Surrogate-model predictions for possibly hypothetical materials (not first-principles results):

When a substitutional Cl impurity at the O site in ordered Mg$_{0.25}$Zn$_{0.75}$O (#8) (growth conditions giving the lowest defect formation energy) is calculated with ML-r2SCAN with HSE06 band edges (remark: further charges may be stable), the formation energy with Fermi level at valence band top (charge 0) is 1.32 eV.

When Ba$_{6}$AlSe$_{5}$ (barium aluminum selenide) (#12) is calculated with ML-r2SCAN+rVV10, the Young's modulus is 49.1 GPa.

We ran ML-DFT-r2SCAN on SrWTeO5F2 (P21/c) (at 300 K) and found that its median free path (heat carriers) is 7.4 nm.

When Na2LaMg2InI12 (P31m) is calculated with ML-r2SCAN + SOC, the valence spin splitting is 0.24 meV.

When melt-quenched amorphous (HfO$_{2}$)$_{0.63}$(MgO)$_{0.19}$(TiO$_{2}$)$_{0.18}$ is calculated with ML-r2SCAN with HSE06's shift (remark: a learned potential made the glass; this method failed a lab check), the refractive index at 633 nm is 2.089.

When La$_{2}$Te$_{2}$O (#36) is calculated with ML-r2SCAN+rVV10, the electron density of states mass is 0.66 m_e.

We ran ML-r2SCAN+rVV10 on Sr$_{2}$NdGaSe$_{5}$ (strontium neodymium gallium selenide) (#36) and found that its highest phonon frequency is 281 cm-1.

We ran ML-DFT-r2SCAN on ordered Al$_{0.5}$Ga$_{0.5}$CrGe$_{2}$O$_{5}$ (#35) and found that its strongest infrared line is 551 cm-1.

When ScB$_{5}$O$_{9}$ (#14) is calculated with ML-DFT-r2SCAN, the isochoric specific heat at 298 K is 0.812 J/(g K).

When Nb on Hf's site in HfV2O7 (Pa-3) is calculated with ML-DFT-HSE06 (remark: further charges may be stable), the transition level below conduction band (+1/0) is 0.87 eV.

When GdYH$_{2}$O$_{2}$ (#129) is calculated with ML-DFT-r2SCAN, the electron mass (along c) is 0.99 m_e.

We ran ML-DFT-r2SCAN on Hf$_{3}$Al$_{4}$Si$_{2}$ (hafnium aluminum silicide) (#189) and found that its Poisson ratio is 0.272.

We ran ML-r2SCAN+rVV10 on PtTe(0001)/hexagonal La(0001) and found that its contact potential is 1.40 eV.

When BaLa3Y10Rh6 (Ibam) is calculated with ML-DFT-r2SCAN, the states at Fermi level is 0.83 per eV per atom.

When Ca2GaIn (P21/m) is calculated with ML-DFT-r2SCAN, the interband ε2 (5 eV) is 5.10.

We ran ML-r2SCAN with HSE06's shift on amorphous Se50Ni50 oxide (remark: a learned potential made the glass; this method failed a lab check) and found that its refractive index at 633 nm is 1.907.

We ran ML-DFT-r2SCAN on the Pd-Mn compound Pd$_{8}$Mn (#139) and found that its hydrostatic bulk modulus is 177 GPa.

When an O interstitial in Yb$_{2}$Te$_{2}$S$_{2}$O$_{13}$ (#2) (growth conditions giving the lowest defect formation energy) is calculated with ML-r2SCAN with HSE06 band edges (remark: further charges may be stable), the formation energy with Fermi level at valence band top (charge -1) is 4.71 eV.

When a (011)-oriented surface of La$_{3}$AuGe$_{3}$ (lanthanum gold germanide) (#44) is calculated with ML-DFT-r2SCAN, the tensile surface stress averaged over directions is 0.76 N/m.

We ran ML-DFT-r2SCAN on Si$_{4}$Sn$_{3}$ (#191) and found that its universal anisotropy index is 1.71.

We ran ML-DFT-r2SCAN on Y$_{3}$InC$_{3}$ (yttrium indium carbide) (#51) and found that its universal anisotropy index is 0.61.

When melt-quenched amorphous Co$_{60}$H$_{40}$ (at.%, ρ = 2.133 g/cm³) is calculated with ML-r2SCAN with HSE06's shift (remark: a learned potential made the glass; this method failed a lab check), the refractive index at 633 nm is 2.366.

We ran ML-r2SCAN+U on Cu$_{2}$PoO$_{3}$ (#15) and found that its vibrational free energy (100 K) is 47.3 meV/atom.

When CdZn$_{2}$F$_{6}$ (cadmium zinc fluoride) (#162) is calculated with ML-r2SCAN+U shifted to the HSE06 gap, the birefringence at long wavelengths is 0.0097.